Output of a DFT surrogate for real and hypothetical materials.

When an amorphous SiO2/HfO2 stack with an oxide layer whose cations are 75% technetium and 25% cesium is calculated with ML-DFT-r2SCAN (remark: a learned potential made the glass; this method failed a lab check; the HfO2 is largely crystalline), the change in threshold voltage is -0.84 V.
When an amorphous SiO2/HfO2 stack with an oxide layer whose cations are 50% silver and 50% neodymium is calculated with ML-DFT-r2SCAN (remark: a learned potential made the glass; this method failed a lab check; the HfO2 is largely crystalline), the change in threshold voltage is -0.85 V.
We ran ML-DFT-r2SCAN on amorphous SiO2/HfO2 with an oxide layer of 50% Gd and 50% Sc (remark: a learned potential made the glass; this method failed a lab check; the HfO2 is largely crystalline) and found that its change in threshold voltage is -0.30 V.
We ran ML-DFT-r2SCAN on AcO_x-inserted amorphous SiO2/HfO2 at a cation dose of 3.6×10¹⁴ cm⁻² (remark: a learned potential made the glass; this method failed a lab check; the HfO2 is largely crystalline) and found that its change in threshold voltage is -0.60 V.
We ran ML-DFT-r2SCAN on amorphous SiO2/HfO2 with an oxide layer of 50% Mg and 50% In, at 10.9×10¹⁴ cations/cm² (remark: a learned potential made the glass; this method failed a lab check; the HfO2 is largely crystalline) and found that its change in threshold voltage is -0.26 V.
When amorphous SiO2/HfO2 with an oxide layer of 50% P and 50% Yb, at 3.6×10¹⁴ cations/cm² is calculated with ML-DFT-r2SCAN (remark: a learned potential made the glass; this method failed a lab check; the HfO2 is largely crystalline), the change in threshold voltage is -0.23 V.
When amorphous SiO2/HfO2 with an oxide layer of 75% Pr and 25% Li is calculated with ML-DFT-r2SCAN (remark: a learned potential made the glass; this method failed a lab check; the HfO2 is largely crystalline), the change in threshold voltage is -0.72 V.
When an amorphous SiO2/HfO2 stack with an oxide layer whose cations are 75% praseodymium and 25% lead is calculated with ML-DFT-r2SCAN (remark: a learned potential made the glass; this method failed a lab check; the HfO2 is largely crystalline), the change in threshold voltage is -0.72 V.
When an amorphous SiO2/HfO2 stack with an oxide layer whose cations are 75% yttrium and 25% magnesium is calculated with ML-DFT-r2SCAN (remark: a learned potential made the glass; this method failed a lab check; the HfO2 is largely crystalline), the change in threshold voltage is -0.39 V.
We ran ML-DFT-r2SCAN on an amorphous SiO2/HfO2 stack with an oxide layer whose cations are 75% germanium and 25% gallium (remark: a learned potential made the glass; this method failed a lab check; the HfO2 is largely crystalline) and found that its change in threshold voltage is -0.01 V.
When amorphous SiO2/HfO2 with an oxide layer of 75% Ce and 25% W is calculated with ML-DFT-r2SCAN (remark: a learned potential made the glass; this method failed a lab check; the HfO2 is largely crystalline), the change in threshold voltage is -0.49 V.
We ran ML-DFT-r2SCAN on an amorphous SiO2/HfO2 stack with an oxide layer whose cations are 75% calcium and 25% tantalum (remark: a learned potential made the glass; this method failed a lab check; the HfO2 is largely crystalline) and found that its change in threshold voltage is -0.70 V.
When an amorphous SiO2/HfO2 stack with an oxide layer whose cations are 75% zirconium and 25% lithium is calculated with ML-DFT-r2SCAN (remark: a learned potential made the glass; this method failed a lab check; the HfO2 is largely crystalline), the change in threshold voltage is -0.36 V.
When an amorphous SiO2/HfO2 stack with an oxide layer whose cations are 50% scandium and 50% technetium is calculated with ML-DFT-r2SCAN (remark: a learned potential made the glass; this method failed a lab check; the HfO2 is largely crystalline), the change in threshold voltage is -0.22 V.
We ran ML-DFT-r2SCAN on a-SiO2/(Eu,P)O_x/a-HfO2 (interlayer with Eu:P = 50:50 and 3.6×10¹⁴ cations cm⁻²) (remark: a learned potential made the glass; this method failed a lab check; the HfO2 is largely crystalline) and found that its change in threshold voltage is -0.41 V.
We ran ML-DFT-r2SCAN on amorphous SiO2/HfO2 with an oxide layer of 75% Ca and 25% Li (remark: a learned potential made the glass; this method failed a lab check; the HfO2 is largely crystalline) and found that its change in threshold voltage is -0.87 V.